Estimated by a model fitted to DFT

Q: What does ML-estimated HSE06 hybrid DFT give for a Sn_Si-P_Si pair in 4H-silicon carbide?
A: The binding energy (positive if they attract) (between neutral defects) is 0.03 eV.

Task: estimate the ML-HSE06 hybrid DFT result for B on Hf's site next to interstitial F in monoclinic HfO2 [P21/c] (remark: shallow levels aren't counted).
Answer: transition level above valence band (-2/-3) 5.52 eV

Task: estimate the surrogate HSE06 hybrid DFT result for interstitial C (C_i) diffusion in monoclinic zirconia [P2_1/c, #14] (neutral charge state).
Answer: migration barrier 2 eV